Surrogate-model predictions

Task: estimate the surrogate HSE06 result for Br migration by the vacancy mechanism in HfO2 (space group Pca21) (polar orthorhombic, on O's site, paired with a vacancy of O, charge +3).
Answer: migration barrier 1.83 eV